Approximate values: calculated results with some random noise added.

The approximate PBE0 data give the pairing energy ((S_O–V_O)²⁻ from S_O⁻ + V_O⁻, isolated defects minus complex) for S on O's site next to a vacancy of O in monoclinic HfO2 (P21/c) (remark: a level of S_O–v_O may be missing) as about 0.6 eV.
This section concerns Tl substituting for Ge at the interface between GaAs and the Ge(001) substrate (0.78×10¹⁴ per cm²), whose energy change on moving the impurity from bulk germanium to the interface in approximate r2SCAN is about -0.61 eV.
Entry for Fm-3m Co2MnSi(111) on P63/mmc InGaO3(0001) (remark: this method failed a lab check: a barrier's change between two metals on one substrate): approximate r2SCAN+rVV10 with HSE06 band edges barrier height ΦBn = about -0.43 eV.
The approximate r2SCAN migration barrier in the (0 0 1) plane for diffusion of interstitial Sb in GaN (-1 charge state) (remark: In r2SCAN a form with the displaced host atom further from the guest, or the host further rearranged, lies up to 0.3 eV below the lowest compact form) is 1.79 eV.
Applied to the interface of AlAs with GaAs on a (001) Al₀.₅₆₂₅Ga₀.₄₃₇₅As substrate, approximate HSE06 + spin-orbit coupling gives the electron barrier from AlAs into GaAs as -0.45 eV.
The approximate r2SCAN+rVV10 with HSE06 band edges value of the electron barrier from PtSeTe into phosphorene for monolayer phosphorene stacked on monolayer PtSeTe is about -0.1 eV.
If approximate r2SCAN is used for a C–vacancy defect pair (C_Si–V_Ge) in zinc-blende Si₀.₅Ge₀.₅ (an ordered alloy) (remark: C_Si–v_Ge(0) can rearrange into a lower defect; C_Si(0) can rearrange into a lower defect; v_Ge(0) can rearrange into a lower defect), the resulting pairing energy ((C_Si–V_Ge)⁰ from C_Si⁰ + V_Ge⁰, isolated defects minus complex) is 0.48 eV.
For a Ga–Y defect pair (Ga_Hf–Y_Hf) in ordered Hf₀.₅Zr₀.₅O₂ (Pc, #7, an ordered alloy) (remark: the host may rearrange around Ga_Hf–Y_Hf(0)), the acceptor level (0/−) above Ev expected from approximate HSE06 is about 1.4 eV.
With approximate r2SCAN, the lowest energy found at a separation of 4.76 Å relative to the nearest-neighbor pair (charge state -3) for a Ga–Zn defect pair (Ga_Sn–Zn_Sn) in cassiterite (SnO₂) is -0.33 eV.
